Surrogate-model predictions

Q: What does surrogate r2SCAN+rVV10 give for Pmmn Cu3Sn(100) on Im-3m Nb(100)?
A: The interfacial work of separation is 3.24 J m-2.

Task: estimate the surrogate r2SCAN+rVV10 result for a Pnma HfSi (001)/Pm-3m CoAl (110) junction.
Answer: interfacial work of separation 3.06 J m-2

Task: estimate the surrogate r2SCAN+rVV10 result for a R-3m TlBiTe2 (0001)/P21 Te2O5 (100) junction.
Answer: interfacial work of separation 0.63 J m-2

Task: estimate the surrogate r2SCAN+rVV10 result for a P63/mmc Sm (0001)/I4/mcm Mo5Ge3 (110) junction.
Answer: interfacial work of separation 3.45 J m-2

Q: What does surrogate r2SCAN+rVV10 give for a Fd-3m HfMo2 (100)/I4/mmm TiAl3 (001) junction?
A: The interfacial work of separation is 4.31 J m-2.

Q: What does surrogate r2SCAN+rVV10 give for Na(110) on Na2O(111) (antifluorite structure) (remark: this method failed a lab check: a work of adhesion's change between two substrates)?
A: The interfacial work of separation is 0.28 J m-2.

Q: What does surrogate r2SCAN+rVV10 give for a P-62m Pt2Ge (10-11)/I4/mmm Mn2Au (103) junction?
A: The interfacial work of separation is 3.02 J m-2.

Task: estimate the surrogate r2SCAN+rVV10 result for a P63/mmc AuSn (10-11)/I4/m Ti4O5 (001) junction.
Answer: interfacial work of separation 1.43 J m-2

Q: What does surrogate r2SCAN+rVV10 give for a R-3m RbLuSe2 (10-14)/F-43m InP (110) junction?
A: The interfacial work of separation is 0.65 J m-2.

Task: estimate the surrogate r2SCAN+rVV10 result for a P-4m2 InGaP2 (100) [zincblende (110)]/Pnma SrHfO3 (001) junction.
Answer: interfacial work of separation 1.36 J m-2

Q: What does surrogate r2SCAN+rVV10 give for Fdd2 Au2O3(110) on R-3m RbNdSe2(0001)?
A: The interfacial work of separation is 0.96 J m-2.

Task: estimate the surrogate r2SCAN+rVV10 result for Fm-3m Al(100) on Pm-3m CuAu3(100).
Answer: interfacial work of separation 3.46 J m-2

Task: estimate the surrogate r2SCAN+rVV10 result for Fd-3m LaRh2(110) on Fd-3m C(110) (remark: this method failed a lab check: work of separation).
Answer: interfacial work of separation 4.01 J m-2

Task: estimate the surrogate r2SCAN+rVV10 result for a P-3m1 ZrTe2 (0001)/C2/m In2Ge2O7 (111) junction (remark: this method failed a lab check: work of separation).
Answer: interfacial work of separation 0.35 J m-2

Task: estimate the surrogate r2SCAN+rVV10 result for a P4/nmm AgLaOS (102)/Pnnm CaCl2 (010) junction.
Answer: interfacial work of separation 0.71 J m-2

Q: What does surrogate r2SCAN+rVV10 give for a Fm-3m NbC (100)/Fm-3m Co2MnGa (100) junction?
A: The interfacial work of separation is 3.32 J m-2.